Estimated by a model fitted to DFT

* theta-Al2O3 in C2/m, interstitial H next to interstitial N: estimated HSE06 pairing energy (positive means attraction) for (H_i–N_i)^3+ formed from H_i^+ + N_i^2+ -1.11 eV
* zinc-blende InP, carbon-nickel pair (C_i–Ni_i): surrogate HSE06 pairing energy (positive means attraction) for neutral pair from neutral constituents 0.77 eV
* C in Fd-3m, boron-tellurium pair (BC–TeC): surrogate HSE06 pairing energy (positive means attraction) for neutral pair from neutral constituents 5.16 eV
* zinc-blende BN, phosphorus-sulfur pair (PB–SN): ML-HSE06 pairing energy (positive means attraction) for EF at the VBM -2.22 eV
* HfZrO4 in Pc, indium-indium pair (InHf–InHf), an ordered alloy: ML-HSE06 pairing energy (positive means attraction) for (In_Hf–In_Hf)^0 formed from In_Hf^0 + In_Hf^0 0.91 eV